Rough figures, taken from calculations and perturbed at random

| Crystal | Space group | System | Theory | Remark | Result |
|---|---|---|---|---|---|
| α-quartz silica | - | C replacing O complexed with Cu at an interstitial site | approximate HSE06 hybrid DFT | - | charge-state transition level (+2/+1) referenced to the VBM 1.19 eV |
| m-hafnia | - | Al replacing Hf complexed with F at an interstitial site | approximate HSE06 hybrid DFT | Al_Hf–F_i can rearrange into a lower defect; F_i can rearrange into a lower defect | binding energy E<sub>b</sub> (positive = bound) for Al<sub>Hf</sub> (q = -1) + F<sub>i</sub> (q = -1) ⇌ (Al<sub>Hf</sub>-F<sub>i</sub>) (q = -2) 0.21 eV |
| beta-gallium(III) oxide | C2/m | N replacing O complexed with a native Ga interstitial | approximate HSE06 hybrid DFT | - | charge-state transition level (+2/0) referenced to the VBM 3.89 eV |
| zincblende Si<sub>0.5</sub>Ge<sub>0.5</sub> | F-43m | P replacing Si complexed with a Ge vacancy, atomically ordered alloy | approximate HSE06 hybrid DFT | P_Si–v_Ge(0) can rearrange into a lower defect; P_Si(+1) can rearrange into a lower defect; v_Ge(-1) can rearrange into a lower defect | binding energy E<sub>b</sub> (positive = bound) for P<sub>Si</sub> (q = +1) + V<sub>Ge</sub> (q = -1) ⇌ (P<sub>Si</sub>-V<sub>Ge</sub>) (q = 0) 0.77 eV |
| ordered Hf<sub>0.5</sub>Zr<sub>0.5</sub>O<sub>2</sub> | Pc | Ga replacing Hf complexed with Ti replacing Hf, atomically ordered alloy | approximate HSE06 hybrid DFT | - | binding energy E<sub>b</sub> (positive = bound) for Ga<sub>Hf</sub> (q = -1) + Ti<sub>Hf</sub> (q = -1) ⇌ (Ga<sub>Hf</sub>-Ti<sub>Hf</sub>) (q = -2) 0.07 eV |
| wurtzite aluminum nitride | P6<sub>3</sub>mc | interstitial vanadium diffusion, q = +2, unpaired electrons: 3 | approximate r2SCAN meta-GGA | r2SCAN's barrier changed by +0.47 eV from the smaller supercell to the larger, so it may not be converged in the cell's size | 2D migration barrier in the (0 0 1) plane 2.84 eV |
| wurtzite GaN | P63mc | Ca on Ga's site next to Mg on Ga's site | approximate HSE06 hybrid DFT | - | binding energy E<sub>b</sub> (positive = bound) for Ca<sub>Ga</sub> (q = -1) + Mg<sub>Ga</sub> (q = -1) ⇌ (Ca<sub>Ga</sub>-Mg<sub>Ga</sub>) (q = -2) -0.4 eV |
| 4H-silicon carbide | - | Al replacing Si complexed with a native C interstitial | approximate HSE06 hybrid DFT | - | binding energy E<sub>b</sub> (positive = bound) for Al<sub>Si</sub> (q = -1) + C<sub>i</sub> (q = +2) ⇌ (Al<sub>Si</sub>-C<sub>i</sub>) (q = +1) 0.88 eV |
| hexagonal lanthana | P-3m1 | interstitial vanadium diffusion, q = +5 | approximate r2SCAN meta-GGA | The lowest form's or the saddle's largest moves, in the smaller cell and then in HSE06, add up to over 0.8 Å, so HSE06's value is less sure | 2D migration barrier in the (0 0 1) plane 1.6 eV |
| bulk 2H-tungsten disulfide | P6<sub>3</sub>/mmc | Be<sub>i</sub> migration, q = +2 | approximate HSE06 hybrid DFT | - | 2D migration barrier in the (0 0 1) plane 0.63 eV |
| alpha-aluminum oxide | R-3c | Zr replacing Al complexed with Zr replacing Al | approximate HSE06 hybrid DFT | - | charge-state transition level (0/−1) referenced to the VBM 6.84 eV |
| monoclinic ZrO2 | P21/c | Ta on Zr's site next to a vacancy of Zr | approximate HSE06 hybrid DFT | v_Zr can rearrange into a lower defect | binding energy E<sub>b</sub> (positive = bound) for Ta<sub>Zr</sub> (q = +1) + V<sub>Zr</sub> (q = -4) ⇌ (Ta<sub>Zr</sub>-V<sub>Zr</sub>) (q = -3) 1.3 eV |
| bixbyite indium(III) oxide | - | C replacing O complexed with Hf replacing In | approximate HSE06 hybrid DFT | - | binding energy E<sub>b</sub> (positive = bound) for C<sub>O</sub> (q = +2) + Hf<sub>In</sub> (q = +1) + 3 e⁻ ⇌ (C<sub>O</sub>-Hf<sub>In</sub>) (q = 0) -0.09 eV |
| rocksalt magnesium oxide | - | Al replacing Mg complexed with F replacing O | approximate HSE06 hybrid DFT | - | binding energy E<sub>b</sub> (positive = bound) for Al<sub>Mg</sub> (q = +1) + F<sub>O</sub> (q = +1) ⇌ (Al<sub>Mg</sub>-F<sub>O</sub>) (q = +2) -0.27 eV |
| SnO2 | P42/mnm | Ag migration by the interstitial mechanism, rutile, charge +1 | approximate r2SCAN meta-GGA | - | [0 0 1] migration barrier 0.15 eV |
| zirconium silicate (ZrSiO<sub>4</sub>) | I4<sub>1</sub>/amd | Al replacing Si complexed with Al replacing Si | approximate HSE06 hybrid DFT | Al_Si–Al_Si(+2) can rearrange into a lower defect; the host may rearrange around Al_Si–Al_Si(+2); the host may rearrange around Al_Si–Al_Si(+1) | charge-state transition level (+2/+1) referenced to the VBM -0.06 eV |